Estimates, from a fitted model

# ML-estimated band gap [electron volts]; ML-estimated enthalpy of formation [eV/atom]; ML-estimated polycrystalline Young's modulus [gigapascals]; ML-estimated high-frequency dielectric constant; ML-estimated temperature of fusion [kelvins]
Ho0.94La0.06NbO4, 4.8 -3.45 164 4.56 2050
Zn0.77S0.55Ga0.45P0.23, 2.1 -0.68 89 7.4 1295
LiTa3Mo2O12, 1.6 -2.68 191 5.3 1724
Cd0.64Mn0.36Te, 1.9 -0.50 35.3 7.2 1173
Rb3Cd2Cl7, 4.9 -1.84 26.8 2.75 779
Sm2BP3O12, 7.4 -3.12 118 2.92 1528
Nb2Cu2.2Ba0.8O8, 2.2 -2.31 149 5.2 1646
KZn(OH)3·3H2O, 5.0 -1.24 31.8 2.27 522
Ag3SCl0.05I0.95, 1.0 -0.19 30.3 6.7 907
CdNb3S6I5, 1.4 -0.81 34.1 6.8 994
YbAg3Cl6, 3.1 -1.40 22.1 3.42 779
SnGaS, 1.2 -0.62 51 9.6 978
Y0.8B0.2PO4, 8.0 -3.25 132 2.90 1714
Ga0.05B0.95P, 2.1 -0.53 331 8.6 2203
HfNa2TeO6, 3.6 -2.33 215 3.56 1881
Na2In2GeS5.82Te0.18 (Cc, no. 9), 3.1 -0.89 29.6 4.45 988
Be2SrAs2, 1.4 -0.74 115 8.7 1825
SmRb3O3, 3.5 -2.23 39.5 3.09 1209
La2Co0.9TiNi0.1O6, 1.6 -3.21 193 4.91 2112
AlInAs2, 1.6 -0.44 86 9.5 1367
Li0.38Na0.62BiTe2, 0.20 -0.53 38.9 14.0 957
O6SbScTb2, 3.3 -3.27 136 4.42 1842
Fe2C2Pb2O9, 2.5 -1.51 79 4.56 1104
Na5Tb4Si4IO16 (I-4, no. 82), 5.5 -3.16 109 2.98 1726